Estimates, from a fitted model

compound | ML-estimated bulk modulus [GPa]
Ge0.28Sn0.72O2 217
Nb2CO 259
OC2 12.9
RbCr3I10 14.6
rhombohedral Ba3Mo0.96W0.04NbO8.5 (space group R-3m) 73
orthorhombic SbCa2O5 (space group Pbam) 130
CuPrTeS 68
rhombohedral Bi2HTe4 (space group R-3m) 28.7
SrPbH6O6 40.6
KYb(SiSe3)2 26.6
PbBrI 19.1
Ca(GaH4)2 16.4
K4Gd3Pt2Cl21 17.0
Ti0.64Zr0.36 97
NaF2 31.0
K2CoPbN6O12 31.6
Re3O 352
CsB3Te2CO10 35.7
LaCu3 71
Mo0.9Rh0.1 271
Tb2O2(SeO4) 135
B13O2 235
Ti2In2O7 207
SmTmO3 154